Estimated by a model fitted to DFT

With estimated HSE06 hybrid DFT, we obtain for tellurium on the oxygen site neighboring fluorine on the oxygen site in corundum (aluminium oxide) an E_b (energy released on pairing) for (F_O–Te_O)[2+] formed from F_O[+] + Te_O[+] of 0.08 eV.
With ML-HSE06 hybrid DFT, we obtain for a cobalt interstitial neighboring tungsten on the zirconium site in monoclinic zirconium oxide (P21/c, No. 14) an E_b (energy released on pairing) for (W_Zr–Co_i)[5+] formed from W_Zr[2+] + Co_i[3+] of -0.88 eV.
With estimated HSE06 hybrid DFT, we obtain for zirconium on the gallium site neighboring cadmium on the gallium site in β-gallia (C2/m, No. 12) an E_b (energy released on pairing) for neutral pair from neutral constituents of 3.8 eV.
With ML-predicted HSE06 hybrid DFT, we obtain for a sodium interstitial neighboring sodium on the tungsten site in 2H-tungsten diselenide an E_b (energy released on pairing) for (Na_W–Na_i)[3−] formed from Na_W[4−] + Na_i[+] of 1.68 eV.
With ML-HSE06 hybrid DFT, we obtain for N on O's site next to a vacancy of N in Si2N2O (Cmc21) an E_b (energy released on pairing) for n-type limit, E_F = E_c of -0.75 eV.
Calculations on a vanadium interstitial neighboring a substitutional silver dopant in diamond cubic silicon with estimated HSE06 hybrid DFT yield an E_b (energy released on pairing) for n-type limit, E_F = E_c of 1.89 eV.
With surrogate HSE06 hybrid DFT, we obtain for molybdenum on the indium site neighboring beryllium on the indium site in bixbyite indium sesquioxide an E_b (energy released on pairing) for (Be_In–Mo_In)[+] formed from Be_In[−] + Mo_In[2+] of 1.04 eV.
With surrogate HSE06 hybrid DFT, we obtain for lanthanum on the hafnium site neighboring gallium on the hafnium site in ordered Hf0.5Zr0.5O2 (Pc, No. 7) (ordered mixed crystal) an E_b (energy released on pairing) for (Ga_Hf–La_Hf)[2−] formed from Ga_Hf[−] + La_Hf[−] of 0.13 eV.
With surrogate HSE06 hybrid DFT, we obtain for a substitutional tellurium dopant neighboring a substitutional carbon dopant in α-germanium an E_b (energy released on pairing) for (C_Ge–Te_Ge)[0] formed from C_Ge[0] + Te_Ge[2+] + 2 e⁻ of 0.42 eV.
Calculations on oxygen on the arsenic site neighboring beryllium on the boron site in c-boron arsenide with surrogate HSE06 hybrid DFT yield an E_b (energy released on pairing) for neutral pair from neutral constituents of 2.44 eV.
With estimated HSE06 hybrid DFT, we obtain for a carbon interstitial neighboring antimony on the germanium site in rutile germanium oxide an E_b (energy released on pairing) for neutral pair from neutral constituents of 0.33 eV.
With estimated HSE06 hybrid DFT, we obtain for zinc on the silicon site neighboring aluminum on the silicon site in alpha-quartz silicon dioxide (P3221, No. 154) an E_b (energy released on pairing) for (Al_Si–Zn_Si)[3−] formed from Al_Si[−] + Zn_Si[2−] of -2.07 eV.
Calculations on an yttrium-site vacancy neighboring zinc on the yttrium site in cubic yttrium(III) oxide (Ia-3, No. 206) with ML-estimated HSE06 hybrid DFT yield an E_b (energy released on pairing) for n-type limit, E_F = E_c of -1.07 eV.
Calculations on a vanadium interstitial neighboring silicon on the oxygen site in m-hafnium dioxide with surrogate HSE06 hybrid DFT yield an E_b (energy released on pairing) for neutral pair from neutral constituents of 2.73 eV.
With surrogate HSE06 hybrid DFT, we obtain for titanium on the silicon site neighboring calcium on the carbon site in 4H-silicon carbide an E_b (energy released on pairing) for neutral pair from neutral constituents of 1.26 eV.
Calculations on Mg on W's site next to Sn on W's site in 2H-WS2 (P63/mmc) with estimated HSE06 hybrid DFT yield an E_b (energy released on pairing) for (Mg_W–Sn_W)[2−] formed from Mg_W[−] + Sn_W[−] of 0.48 eV.
With estimated HSE06 hybrid DFT, we obtain for a nitrogen interstitial neighboring barium on the titanium site in anatase titania (I41/amd, No. 141) an E_b (energy released on pairing) for Fermi level at the host's own trapped hole's level of -1.28 eV.
With ML-HSE06 hybrid DFT, we obtain for a sodium interstitial neighboring sodium on the aluminum site in 2H-aluminum nitride an E_b (energy released on pairing) for (Na_Al–Na_i)[+] formed from Na_Al[0] + Na_i[+] of 0.74 eV.
With ML-estimated HSE06 hybrid DFT, we obtain for a carbon self-interstitial neighboring a substitutional zinc dopant in carbon (C) (Fd-3m, No. 227) an E_b (energy released on pairing) for neutral pair from neutral constituents of 4.73 eV.
Calculations on a cobalt interstitial neighboring zirconium on the tin site in rutile stannic oxide with ML-estimated HSE06 hybrid DFT yield an E_b (energy released on pairing) for (Zr_Sn–Co_i)[+] formed from Zr_Sn[0] + Co_i[+] of 0.2 eV.
Calculations on lanthanum on the indium site neighboring beryllium on the indium site in cubic indium(III) phosphide (F-43m, No. 216) with ML-predicted HSE06 hybrid DFT yield an E_b (energy released on pairing) for neutral pair from neutral constituents of 0.2 eV.
With ML-estimated HSE06 hybrid DFT, we obtain for tantalum on the cadmium site neighboring fluorine on the tellurium site in sphalerite-type cadmium telluride an E_b (energy released on pairing) for (F_Te–Ta_Cd)[2+] formed from F_Te[+] + Ta_Cd[+] of -0.07 eV.
Calculations on a nickel interstitial neighboring a chlorine interstitial in B4 zinc(II) oxide with ML-predicted HSE06 hybrid DFT yield an E_b (energy released on pairing) for (Cl_i–Ni_i)[3+] formed from Cl_i[+] + Ni_i[2+] of -0.85 eV.
With estimated HSE06 hybrid DFT, we obtain for a vanadium interstitial neighboring sodium on the copper site in dicopper oxide (Cu2O) (Pn-3m, No. 224) an E_b (energy released on pairing) for neutral pair from neutral constituents of 0.23 eV.
Calculations on lithium on the zirconium site neighboring lithium on the silicon site in zircon-type ZrSiO4 with estimated HSE06 hybrid DFT yield an E_b (energy released on pairing) for (Li_Si–Li_Zr)[6−] formed from Li_Si[3−] + Li_Zr[3−] of -2.28 eV.
With ML-HSE06 hybrid DFT, we obtain for tungsten on the gallium site neighboring manganese on the gallium site in wurtzite gallium(III) nitride an E_b (energy released on pairing) for neutral pair from neutral constituents of 2.05 eV.
Calculations on F on N's site next to Ge on B's site in BN (F-43m) with ML-predicted HSE06 hybrid DFT yield an E_b (energy released on pairing) for (F_N–Ge_B)[3+] formed from F_N[2+] + Ge_B[+] of -1.59 eV.
With ML-HSE06 hybrid DFT, we obtain for Mo on Ga's site next to Nb on Ga's site in zinc-blende GaAs (F-43m) an E_b (energy released on pairing) for E_F = E_v + E_g/2 of 0.25 eV.
With estimated HSE06 hybrid DFT, we obtain for Sc on Ga's site next to interstitial vanadium (V, which isn't a vacancy) in zinc-blende GaSb (F-43m) an E_b (energy released on pairing) for p-type limit, E_F = E_v of 0.23 eV.
Calculations on an oxygen self-interstitial neighboring hafnium on the zinc site in IGZO (InGaZnO4) (P2/m, No. 10) (ordered mixed crystal) with ML-HSE06 hybrid DFT yield an E_b (energy released on pairing) for E_F = E_v + E_g/2 of 0.29 eV.
Calculations on tin on the germanium site neighboring beryllium on the germanium site in zincblende Si0.5Ge0.5 (ordered mixed crystal) with ML-HSE06 hybrid DFT yield an E_b (energy released on pairing) for neutral pair from neutral constituents of 0.04 eV.
Calculations on copper on the zinc site neighboring silver on the zinc site in cubic zinc(II) selenide with estimated HSE06 hybrid DFT yield an E_b (energy released on pairing) for (Ag_Zn–Cu_Zn)[0] formed from Ag_Zn[0] + Cu_Zn[0] of 0.28 eV.